Machine-learning estimates, not calculations

ML-r2SCAN predicts that Ru diffusing interstitially in bulk 2H-tungsten diselenide (q=0) has a migration barrier of 1.42 eV.
ML-estimated r2SCAN predicts that Mn migration by the interstitial mechanism in AlN (space group P63mc) (wurtzite, charge 0) has a migration barrier of 1 eV.
ML-estimated r2SCAN gives V_Ag-mediated Mo_Ag diffusion in Ag (silver) a migration barrier of 0.72 eV.
ML-r2SCAN gives La diffusing interstitially in hexagonal boron nitride (q=+3) a migration barrier of 0.79 eV.
surrogate HSE06 predicts that Sc diffusing interstitially in 3C-silicon carbide (q=+3) has a migration barrier of 2.97 eV.
ML-predicted r2SCAN gives Ge diffusing interstitially in GaP (gallium phosphide) (q=+1) a migration barrier of 0.85 eV.
ML-predicted r2SCAN gives V_Zn-mediated Nb_Zn diffusion in ZnTe (zinc telluride) (q=-2) a migration barrier of 1.61 eV.
ML-r2SCAN gives Pt diffusing interstitially in cuprite cuprous oxide (q=+2) a migration barrier of 1.17 eV.
ML-r2SCAN predicts that V_Ta-mediated Ag_Ta diffusion in rock salt tantalum carbide has a migration barrier of 4.42 eV.
ML-HSE06 gives V_La-mediated Cu_La diffusion in hexagonal lanthanum oxide (q=-4) a migration barrier of 1.52 eV.
ML-predicted r2SCAN gives V_Co-mediated La_Co diffusion in fluorite-type cobalt disilicide a migration barrier of 2.9 eV.
ML-predicted r2SCAN predicts that Re migration by the interstitial mechanism in InGaZnO4 (space group P2/m) (ordered crystalline, charge +2) has a migration barrier of 1.28 eV.
surrogate r2SCAN gives Pt diffusing interstitially in MgO (magnesium oxide) (q=+2) a migration barrier of 1.26 eV.
ML-r2SCAN gives Cl migration by the vacancy mechanism in Cu (space group Fm-3m) (fcc, on Cu's site, paired with a vacancy of Cu) a migration barrier of 0.81 eV.
estimated r2SCAN predicts that Ga diffusing interstitially in β-silicon nitride (q=0) has a migration barrier of 0.26 eV.
estimated HSE06 predicts that Y migration by the vacancy mechanism in ZnO (space group P63mc) (wurtzite, on Zn's site, paired with a vacancy of Zn, charge -1) has a migration barrier of 1.32 eV.